Ti₃Ta₂Hg₃(113) [P4/mmm] | ML-DFT-r2SCAN | work function: 4.1 eV
La2Rh [C2/m], (20-1) surface | ML-DFT-r2SCAN | work function: 2.7 eV
Sr₅GaSn₃(11-20) [P6₃/mcm] | ML-DFT-r2SCAN | work function: 2.9 eV
Rh₂Mn(201) [Cmcm] | ML-DFT-r2SCAN | work function: 4.7 eV